A fitted model's guesses for materials that may not exist.

ZnS(110)–Eu interface
functional: ML-r2SCAN meta-GGA
specific interfacial energy: -4.45 J/m²

c-BN(001)–MoN interface
functional: ML-r2SCAN meta-GGA
specific interfacial energy: -0.91 J/m²